Estimated by a model fitted to DFT

estimated r²SCAN+rVV10 gives the orthorhombic TiSi(001)/orthorhombic BaCO3(001) interface (remark: this method failed a lab check: work of separation) a W_sep of 1.28 J/m^2.
estimated r²SCAN+rVV10 gives the orthorhombic GdGaO3(110)/hexagonal BaAl2O4(0001) interface a W_sep of 2.51 J/m^2.
estimated r²SCAN+rVV10 gives the tetragonal NbTe4(100)/orthorhombic CaTi2O4(001) interface a W_sep of 1.38 J/m^2.
estimated r²SCAN+rVV10 gives the monoclinic HfSe3(001)/orthorhombic CaNb2O6(010) interface a W_sep of 0.33 J/m^2.